SrCu5Au7 (Imm2) | ML-r²SCAN | interband ε$_2$ at 2 eV: 10.3
In$_9$Ni$_2$Ba (P6/mmm) | ML-r²SCAN | second-order elastic constant C$_{11}$: 79 GPa
GaCdSbSe (R3m) | ML-HSE06+D3 | predicted E$_g$^dir: 0.99 eV
NiHPd$_2$Se (C2/m) | ML-r²SCAN | interband ε$_2$ at 0.5 eV: 56
Zn3SeS2 (Cc), Al on Zn's site | ML-HSE (remark: further charges may be stable) | E$_{CBM}$ - E(0/-): 0.01 eV
HfSr$_3$Cs$_2$F$_{12}$ (R$\bar{3}$) | ML-r2SCAN+SOC | k-linear spin-splitting coefficient of the valence band: 0.0000 eV Å
VBiRaO$_5$ (P2$_1$/c) | ML-r2SCAN+SOC | SOC-induced valence-band spin splitting: 0.00 meV
Si22F14 (C2/m) | ML-r2SCAN+rVV10 | E: 55 GPa
W$_2$Hf$_3$O$_4$ (P2$_1$/m) | ML-r2SCAN+rVV10 | mean atomic volume: 13.0 Å³ per atom
HgH$_6$C$_8$BrN (C2) | ML-r2SCAN+rVV10 shifted to the HSE06 gap | optical absorption edge at 1 μm⁻¹ (direct transitions only): 3.63 eV
Lu2MgO4 (I41/a) | ML-r²SCAN | E$_b$ (hole polaron): 327 meV
titanium tritelluride (TiTe$_3$) (P2$_1$/m), (001) face | ML-r2SCAN+rVV10 | direction-averaged surface stress (tensile positive): 0.01 N/m
RuAg$_3$Fe$_4$Ta$_{19}$Li$_3$ (Cmmm) | ML-r²SCAN | interband ε$_2$ at 5 eV: 11.2
Cu$_2$SiS$_3$ (P$\bar{1}$) | ML-r2SCAN+rVV10 and r2SCAN | average LO phonon energy: 43.2 meV
AuPt$_2$ (P$\bar{3}$m1) | ML-r²SCAN | second-order elastic constant C$_{11}$: 328 GPa
La$_2$I$_5$ (P2$_1$/m) | ML-r2SCAN+rVV10 shifted to the HSE06 gap | optical constant n at 589 nm: 2.26